Output of a DFT surrogate for possibly hypothetical materials:

| compound | functional | remark | static k value |
|---|---|---|---|
| non-crystalline LaZrOxNy (La:Zr = 79:21, O:N = 57:43) | ML-r²SCAN | a learned potential made the glass | 28.2 |